Surrogate-model predictions for materials that may not exist (not simulated directly):

Crystal & Space group & Theory & Result \\
\hline
MgRh$_6$In$_2$ & P4$_2$/mnm & ML-r2SCAN, from the Fermi surface & average Drude plasma frequency 3.3 eV \\
Na$_3$Ba$_2$PaO$_6$ & C2/m & ML-r2SCAN & effective mass of holes 3 m_e \\